Formula  Method  Remark  Electron barrier [eV]
ZrSi<sub>2</sub>(010)/AgTaF<sub>6</sub>(001)  ML-r2SCAN+rVV10 with HSE06 band edges  this method failed a lab check  0.81
P63/mmc Be(0001) on Cmcm TlI(010)  ML-r2SCAN+rVV10 with HSE06 band edges  this method failed a lab check  1.77